Estimates, from a fitted model

Columns: ML-estimated band gap [eV]; ML-estimated atomic volume [Å³]; ML-estimated bulk modulus B [gigapascals]; ML-estimated Debye characteristic temperature [K]
Rb0.04Cs1.96PtBr6 1.84 33.6 11.7 110
In0.9Sn0.1Te 0.67 31.6 32.3 170
Ba0.5Sr0.5Cu2GeSe4 1.83 24.3 48.0 240
CoSbTe2O2F6 2.97 16.71 25.5 210
KYZnSe3 2.54 27.2 30.0 210
BaW2O3(PO4)(P2O7) 3.05 13.71 60 390
Xe0.8Sn0.2 4.90 51.9 6.3 75
O12ReY6 [R-3] 1.66 13.43 154 470
Fe2AgSe3Br 0.79 23.3 27.8 170
BaSbSe3 1.38 30.2 28.4 180
LiInBr0.2I3.8O12 4.24 15.06 30.7 240
KLuSe2 3.28 27.7 42.0 230
In2FeS3.91Se0.09 1.40 22.1 56 260
AgC4Sb3 1.74 20.1 34.0 200
Ti0.4Si2.6N4 3.91 10.79 203 890
AlZnInTe4 1.82 31.6 32.8 200
AgHg2GaSe4 0.61 26.3 49.7 170
YV6O8 0.25 10.43 174 560
Mg0.6Ni1.4P6O17 5.30 12.28 59 540
Ba2Cu(ClO)2 2.08 20.1 55 260
Tl0.7In0.9Sn0.3Se2 1.54 28.4 26.0 150
TlVS2 0.72 20.6 51 220
Na2Bi2Ti3O10 3.31 12.36 96 410
Rb2Gd2AgAsSe6 1.67 28.7 32.5 190
HCaN 3.26 12.37 52 470
Ho3AlFeS7 1.46 20.2 73 300
RbSnBr3 [P2_1/m, No. 11] 2.58 35.9 14.9 130
ScTmTl2S4 1.67 23.9 52 230
P0.92Al0.08 [Ia-3, No. 206] 1.53 20.6 32.5 360
Cd6S5Cl2 2.36 23.5 45.9 200
NiBr2O6 3.88 13.97 32.0 290
SrIr2PdO6 0.44 11.90 200 360